These calculated values have been blurred a little, so none is exact.

In the approximate r2SCAN description of Zn migration by the vacancy mechanism in CoSi2 (Fm-3m, fluorite-type, on Co's site, paired with a vacancy of Co), the migration energy (Em) for three-dimensional transport is 3.04 eV.
Density functional theory with approximate HSE06 puts the binding energy of the complex (energy released on pairing) for neutral pair from neutral constituents for a Cl dopant on an O site neighboring a Hf dopant on a Zr site in monoclinic ZrO2 (P21/c) at -0.18 eV.
For the E_seg (bulk → site) for the Ga-for-Ge substitution on the amorphous side of the Ti0.50(Si,Ge)0.50/Si0.5Ge0.5 junction (sample 11, site 6, local environment: 1 Ti, 4 Ge, 1 Si), the approximate r2SCAN (VASP, unrelaxed) value is -0.32 eV.
With the approximate HSE06 functional, the metastable double acceptor level (-/2-) below Ec for N on O's site next to N on O's site in rhombohedral LaAlO3 (R-3c) works out to 2.57 eV.
